LaGa2Al (space group Pnma, #62) was studied in ML-DFT-r2SCAN, where its interband ε2 (5 eV) equals 8.43. Within ML-DFT-r2SCAN, Ca2SiGe2 (space group C2/m) is found to have an interband ε2 (5 eV) of 7.77. In4Ni12SbAs3S8 (space group R-3m, #166) was studied in ML-r²SCAN+rVV10, where its interband ε2 (5 eV) equals 7.35. Y3Ga2Nb2 (space group C2/m, #12) was studied in ML-DFT-r2SCAN, where its interband ε2 (5 eV) equals 7.29. Within ML-DFT-r2SCAN, Sr2RuIrRh6 (space group Fm-3m, #225) is found to have an interband ε2 (5 eV) of 5.27. Within ML-DFT-r2SCAN, ScRu4Cu4 (space group I4_1/acd, #142) is found to have an interband ε2 (5 eV) of 7.56. Within ML-DFT-r2SCAN, InGa3B3Ir9 (space group P-6m2) is found to have an interband ε2 (5 eV) of 10.4. ScPd5Ni2 (space group Pbam) was studied in ML-DFT-r2SCAN, where its interband ε2 (5 eV) equals 6.66. MoCoP2 (space group P63/mmc) was studied in ML-DFT-r2SCAN, where its interband ε2 (5 eV) equals 13.1. Within ML-DFT-r2SCAN, La3Ni8Sn (space group R3m, #160) is found to have an interband ε2 (5 eV) of 9.6. Within ML-DFT-r2SCAN, TbZnGe (space group P63/mmc) is found to have an interband ε2 (5 eV) of 10.2. Within ML-DFT-r2SCAN, Zr2TiRu5Ge2 (space group P4/mbm) is found to have an interband ε2 (5 eV) of 12.9. NdNiRuSi2 (space group I-4m2, #119) was studied in ML-DFT-r2SCAN, where its interband ε2 (5 eV) equals 8.21. Within ML-DFT-r2SCAN, Te5W (space group Cm, #8) is found to have an interband ε2 (5 eV) of 7.55. Within ML-r²SCAN+rVV10, Ca3C18F2 (space group Cm, #8) is found to have an interband ε2 (5 eV) of 2.46. Within ML-DFT-r2SCAN, La2CuAl (space group Imm2, #44) is found to have an interband ε2 (5 eV) of 6.51.